Every entry in this file is a machine-learned estimate of what the listed functional would return, not a calculated or measured result. Some random noise has been added.

For a single N interstitial located at the Ge(001)/HfSi2 (C49) boundary (remark: an idealized interface), estimated r2SCAN gives the bulk-to-interface transfer energy (dopant energy at the best interface site minus that in the semiconductor) as -3.1 eV.
When an extra Na atom between lattice sites and an interstitial N atom side by side in wurtzite GaN (remark: all defects neutral) is treated with estimated HSE06, the binding energy is 2.2 eV.
According to estimated r2SCAN, the interface segregation energy (referenced to the dopant inside the semiconductor, negative if the best interface site attracts it) for Mg occupying one Ge site at an interface site in the YCu2/Ge(001) stack (remark: an idealized interface) equals -2.53 eV.
Modelling the Zn-on-Si substitution and the Ge monovacancy on neighbouring sites in SiGe, ordered as zinc blende (the real alloy is random) with estimated HSE06, one finds that the pair binding strength (energy by which the neutral pair lies below its separate neutral constituents) is 0.98 eV.
With the estimated r2SCAN functional, the segregation energy per atom (most stable interface position minus a position inside the semiconductor) for substitutional C sitting between the AuGa film and the Ge(110) surface (remark: an idealized interface) works out to about -0.9 eV.
The interface segregation energy (referenced to the dopant inside the semiconductor, negative if the best interface site attracts it) for a single C atom replacing Si at the boundary between Si(110) and a film of Zr5Te4 (relaxed from COD 8101423) (remark: an idealized interface), according to estimated r2SCAN, is about -1.9 eV.
The estimated HSE06 result for the defect-pair binding energy of SrTiO3 in which a vacancy left by a missing Ti atom has captured Cl at an interstitial site (remark: all defects neutral) is 4.0 eV.
Our estimated HSE06 estimate of the trap binding energy (last interstitial only, all species neutral, positive if trapped) for silicon containing one Ni atom in an interstitial position attached to the Bi4V complex is about 1.0 eV.
Here the dopant segregation energy for a single Ga atom replacing Si at the Si(111) face beneath a layer of Hf5Si3 (remark: an idealized interface) is given by estimated r2SCAN as -0.6 eV.
Note that the estimated HSE06 total vacancy-dopant binding energy for a single GaTeV defect in Ge (Fd-3m) (remark: all defects neutral) is 3.2 eV.
If estimated HSE06 is used for a pair of adjacent defects in GaSb comprising the As-on-Sb substitution and interstitial N, the resulting binding energy (energy released when two neutral defects form a neutral pair) is 0.9 eV.
The estimated r2SCAN number for the segregation energy (dopant energy at the best interface site minus that inside the semiconductor) of Se occupying one Ge site at the plane of contact between YNi (relaxed from COD 2106095) and Ge(110) (remark: an idealized interface) is about -2.8 eV.
In this work, the relaxed work of adhesion for an overlayer of Cu(111) on β-YF3-type YF3(010) with an amount of C equivalent to 0.40 ML at the buried interface (remark: not checked against measurements) at the estimated r2SCAN level is 0.12 J/m2.
Within the estimated r2SCAN approximation, the segregation energy per dopant atom for a single Zr interstitial where NiSi meets Ge(111) (remark: an idealized interface) takes the value -2.47 eV.
In the estimated HSE06 description of a pair of adjacent defects in SiGe (F-43m) comprising one S atom in place of a host Si atom and the Ag_Ge substitutional defect (remark: all defects neutral), the binding energy is 2.4 eV.
For the relaxed work of adhesion of the RuAl(110)-on-YOF(0001) (rhombohedral oxyfluoride structure) interface carrying 1.4e15 N atoms per square centimetre (remark: this method failed a lab check: a work of adhesion's change between two substrates), estimated r2SCAN+rVV10 yields 0.49 J/m2.
